| formula | symmetry | theory | remark | result |
|---|---|---|---|---|
| a-SiO$_{2}$/(Ta,Mo)O$_{x}$/a-HfO$_{2}$ (Ta:Mo = 75:25 in the interlayer) | - | ML-r2SCAN | a learned potential made the glass; this method failed a lab check; the HfO2 is largely crystalline | threshold voltage shift -0.286 V |
| BaCuF5 | C2/m | ML-r²SCAN+U and HSE06 | - | high-frequency relative permittivity 2.74 |
| BePt$_{2}$Hf(001) surface | P4/mmm | ML-r2SCAN | - | work function Φ 3.95 eV |
| melt-quenched amorphous Ta$_{2}$O$_{5}$-SiO$_{2}$-Y$_{2}$O$_{3}$ (38.7 mol% Ta$_{2}$O$_{5}$ and 7.3 mol% Y$_{2}$O$_{3}$, balance SiO$_{2}$) | - | ML-r2SCAN | a learned potential made the glass | ΔE$_{f}$ -3.01 eV/atom |